Estimates from a network trained on simulations for known or invented materials (not first-principles results):

- HgSbAs in I212121: ML-r²SCAN modulus of rigidity (G) 12.6 GPa
- In0.1875Al0.625Ga0.1875N/In0.3125Al0.5625Ga0.125N on GaN(10−10): ML-HSE06 + spin-orbit coupling (remark: this method failed a lab check) ΔE_c (In0.3125Al0.5625Ga0.125N relative to In0.1875Al0.625Ga0.1875N) -0.40 eV
- Sm2SnO5 in Pbam: ML-r²SCAN ε(0) 16.1
- Cs2MgH3F12 in P321: ML-HSE estimated energy gap 2.63 eV
- NaAgPbS3 in I-4m2: ML-rev-vdW-DF2 estimated energy gap 0.00 eV
- YNb2O6 in C2/m, (31-1) face: an ML model of the study of adsorption in HSE06 (starting from r2SCAN's structures) HSE06 ΔE_ads(H) -0.06 eV
- Er5Si3/Si(111) stack, with interfacial Al: ML-r2SCAN with HSE06 band edges (remark: this method failed a lab check; 4f levels left out) Schottky barrier Φ_n 0.34 eV
- YOF(0001)/ZnF2(100) interface: ML-r2SCAN+rVV10 with HSE06 band edges ΔE_v (YOF relative to ZnF2) 1.98 eV